Rough figures, taken from calculations and perturbed at random

Compound & Space group & System & Functional & Remark & Result \\
\hline
alpha-Al2O3 & R-3c & N on O's site next to Zn on Al's site & approximate HSE06 & - & (1-/2-) double acceptor level below the conduction band 4.14 eV \\
monoclinic HfO₂ & - & complex of a vacant O site and a F substitutional on O & approximate HSE06 & - & (3+/2+) triple donor level below the conduction band 2.21 eV \\
HfZrO4 & Pc & Mg on Hf's site next to Sr on Hf's site, an ordered alloy & approximate HSE06 & the host may rearrange around Mg_Hf–Sr_Hf(-2) & (0/2-) transition level below the conduction band 4.89 eV \\
baddeleyite (ZrO₂) & - & complex of an O self-interstitial and H at an interstitial site & approximate HSE06 & - & (1-/3-) transition level below the conduction band 0.59 eV \\